Estimates from a network trained on simulations for known or invented materials:

When a Mg<sub>2</sub>Y<sub>2</sub>O<sub>5</sub>/monolayer MoS<sub>2</sub> gate stack is calculated with ML-r²SCAN with hybrid band edges (remark: a learned potential made the glass; this method failed a lab check), the electron barrier is 3.3 eV.
When monolayer BiOBr on graphite is calculated with ML-r²SCAN+rVV10, the unrelaxed work of separation is 0.3 J/m².
When Cu4ZrS4 (R3m) is calculated with ML-DFT (r2SCAN), the shear modulus is 33 GPa.
When the (100) surface of Zn<sub>2</sub>Rh (I4<sub>1</sub>/amd) is calculated with ML-DFT (r2SCAN), the work function is 4.4 eV.